Output of a DFT surrogate for materials that may not exist (not first-principles results)

Calculations on B2CaO4 (C2/c, #15) with ML-DFT-r2SCAN yield a high-frequency dielectric constant ε∞ (r2SCAN) of 2.83.
Calculations on Ca2CoO6W (R3, #146) with ML-HSE06, on the structure from r²SCAN+U yield a clamped-ion dielectric permittivity ε(∞) of 4.33.
Calculations on K2O10P3Y (P63mc, #186) with ML-DFT-r2SCAN yield a high-frequency dielectric constant ε∞ (r2SCAN) of 2.37.
Calculations on GaLuO3 (P63/mmc, #194) with ML-DFT-HSE06 yield a clamped-ion dielectric permittivity ε(∞) of 3.72.
Calculations on Ba2BeN2 (I4/mmm, #139) with ML-DFT-r2SCAN yield a high-frequency dielectric constant ε∞ (r2SCAN) of 5.49.
Calculations on AcAl3Cr3O10 (P21/c, #14) with ML-HSE06, on the structure from r²SCAN yield an electronic contribution to the relative permittivity at the HSE06 level of 3.86.
With ML-DFT-r2SCAN, we obtain for C4CaMg3N4S4 (Pbcm, #57) a clamped-ion dielectric permittivity ε(∞) of 3.51.
With ML-DFT-HSE06, we obtain for Ge2Se5 (C2, #5) a clamped-ion dielectric permittivity ε(∞) of 6.45.
With ML-DFT-HSE06, we obtain for AuGa2O10ScSi2 (P1, #1) a clamped-ion dielectric permittivity ε(∞) of 3.51.
With ML-r²SCAN+U and HSE06, we obtain for Ni2O5Y2 (Pmc21, #26) a clamped-ion dielectric permittivity ε(∞) of 4.30.
Calculations on ordered CaGe1.875Si0.125O5 (Cm, #8) with ML-DFT-r2SCAN yield a high-frequency dielectric constant ε∞ (r2SCAN) of 3.47.
Calculations on Mg4GdO(BO3)3 (P3m1) with ML-DFT-HSE06 yield a clamped-ion dielectric permittivity ε(∞) of 2.85.